Estimates from a network trained on simulations for real and hypothetical materials:

At the ML-r2SCAN with HSE06's shift level, amorphous Ge27As21Sn19Se33 (remark: a learned potential made the glass; this method failed a lab check) shows an estimated Tauc bandgap Eg of 0.55 eV.
At the ML-r2SCAN with HSE06's shift level, amorphous Se70Mg27B3 oxynitride with 48% N (remark: a learned potential made the glass; this method failed a lab check) shows an estimated Tauc bandgap Eg of 3.47 eV.
According to ML-r2SCAN with HSE06's shift, amorphous Sb30S43Ni27 (remark: a learned potential made the glass; this method failed a lab check) has an estimated Tauc bandgap Eg of 1.45 eV.
At the ML-r2SCAN with HSE06's shift level, amorphous 37SnO2-25SiO2-26ZnO-12WO3 (mol%) (remark: a learned potential made the glass; this method failed a lab check) shows an estimated Tauc bandgap Eg of 3.66 eV.
At the ML-r2SCAN with HSE06's shift level, amorphous 49.7HfO2-46.6TiO2-3.6Nb2O5 (mol%) (remark: a learned potential made the glass; this method failed a lab check) shows an estimated Tauc bandgap Eg of 4.18 eV.
At the ML-r2SCAN with HSE06's shift level, amorphous W14Hf5Te60S21 (remark: a learned potential made the glass; this method failed a lab check) shows an estimated Tauc bandgap Eg of 0.89 eV.
At the ML-r2SCAN with HSE06's shift level, amorphous 40.5Ta2O5-18.3Al2O3-31.7SiO2-9.5GeO2 (mol%) (remark: a learned potential made the glass; this method failed a lab check) shows an estimated Tauc bandgap Eg of 4.94 eV.
At the ML-r2SCAN with HSE06's shift level, amorphous K59Al41 oxide (remark: a learned potential made the glass; this method failed a lab check) shows an estimated Tauc bandgap Eg of 4.20 eV.